Im-3m iron (110)/Fd-3m calcium pyrotantalate (110) stack
functional: ML-r²SCAN+rVV10
remark: this method failed a lab check
work of separation: 1.04 J m-2

Fm-3m strontium fluoride (111)/P6₃/mmc SrIn₂P₂ (0001) stack
functional: ML-r²SCAN+rVV10
remark: this method failed a lab check
work of separation: 0.47 J m-2

I4₁/a strontium molybdate (001)/Pm-3m MgPd (100) stack
functional: ML-r²SCAN+rVV10
remark: this method failed a lab check
work of separation: 1.12 J m-2

P6/mmm yttrium disilicide (11-20)/Pnnm iron diselenide (101) stack
functional: ML-r²SCAN+rVV10
remark: this method failed a lab check
work of separation: 1.19 J m-2

P-3m1 HfS2(0001) on P63/mmc InGaO3(0001)
functional: ML-r²SCAN+rVV10
remark: this method failed a lab check
work of separation: 0.28 J m-2

P4₂/mnm molybdenum dioxide (101)/R-3c alumina (01-12) stack
functional: ML-r²SCAN+rVV10
remark: this method failed a lab check
work of separation: 2.79 J m-2

Fm-3m scandium nitride (100)/Fm-3m copper (110) stack, lattice match 3
functional: ML-r²SCAN+rVV10
remark: this method failed a lab check
work of separation: 1.78 J m-2

Fm-3m GeTe(100) on Fm-3m NbN(100)
functional: ML-r²SCAN+rVV10
remark: this method failed a lab check
work of separation: 1.04 J m-2

Fm-3m TiN(100) on I4/mcm Ta5Si3(110)
functional: ML-r²SCAN+rVV10
remark: this method failed a lab check
work of separation: 2.76 J m-2

Pnma Ca₃AsN (110)/Fd-3m germanium (111) stack
functional: ML-r²SCAN+rVV10
remark: this method failed a lab check
work of separation: 1.50 J m-2

Fm-3m barium selenide (100)/C2/c CaGa₄O₇ (100) stack
functional: ML-r²SCAN+rVV10
remark: this method failed a lab check
work of separation: 1.24 J m-2

Pnma nickel germanide (001)/Fm-3m hafnium nitride (100) stack
functional: ML-r²SCAN+rVV10
remark: this method failed a lab check
work of separation: 2.25 J m-2